Approximate values from a learned model for real and hypothetical materials (not calculations):

barium palladium selenide BaPdSe2 in Cmcm, #63, Ho substituting for Pd; ML-r2SCAN with HSE06 band edges (remark: further charges may be stable; 4f levels left out); ε(+/0) − Ev 0.95 eV